Properties predicted by machine learning for real and hypothetical materials.

Crystal	Theory	Remark	Electron barrier height [eV]
Ga2O3 (100) [C2/m] with a NiSi2 (110) [Fm-3m] overlayer	ML-r2SCAN+rVV10 with HSE06 band edges	this method failed a lab check	0.59
SrAgP (0001) [P63/mmc] with a Rh (111) [Fm-3m] overlayer, coincidence cell 3	ML-r2SCAN+rVV10 with HSE06 band edges	this method failed a lab check	1.04
Cs2HgO2 (001) [I4/mmm] with a MoN (10-10) [P63mc] overlayer	ML-r2SCAN+rVV10 with HSE06 band edges	this method failed a lab check	2.46
Ta2O5 (100) [C2/c] with a ScAl3 (100) [Pm-3m] overlayer	ML-r2SCAN+rVV10 with HSE06 band edges	this method failed a lab check	0.40
ZnSe (110) [F-43m] with a Nb2AlC (0001) [P63/mmc] overlayer	ML-r2SCAN+rVV10 with HSE06 band edges	this method failed a lab check	0.24
P4132 Ta3Al2C(100) on Pnma BaCeO3(010)	ML-r2SCAN+rVV10 with HSE06 band edges	this method failed a lab check	0.79
LaYO3 (100) [Pnma] with a TiSi (110) [Pnma] overlayer	ML-r2SCAN+rVV10 with HSE06 band edges	this method failed a lab check	2.56
TiO2 (110) [P42/mnm] with a TaSb2 (20-1) [C2/m] overlayer, coincidence cell 4	ML-r2SCAN+rVV10 with HSE06 band edges	this method failed a lab check	0.45